Properties predicted by machine learning for materials that may not exist

1. RbBr<sub>2</sub>F<sub>7</sub> in P2<sub>1</sub>/c: ML-r2SCAN formation energy -1.40 eV atom⁻¹
2. SnCs<sub>2</sub>IBr<sub>3</sub> in I4mm: ML-r2SCAN+rVV10 formation energy -1.49 eV atom⁻¹